Output of a DFT surrogate for materials that may not exist (not calculations):

Within ML-DFT (r2SCAN), the Y₆LuCo₂Ru₃Rh₃(010) surface (P1, No. 1) is found to have a γ_surf of 1.49 J m-2.
HfOs on top of a-HfSiO₄ was studied in ML-DFT (r2SCAN) (remark: a learned potential made the glass; this method failed a lab check), where its effective work function (EWF) equals 4.05 eV.
The (010) surface of LiCaY3GeSe4 (Cm) was studied in ML-DFT (r2SCAN), where its ionization potential equals 4.05 eV.
The (10-17) surface of CaTiO3 (R-3) (from the bulk band edges) was studied in ML-hybrid DFT (HSE06), where its ionization potential equals 7.28 eV.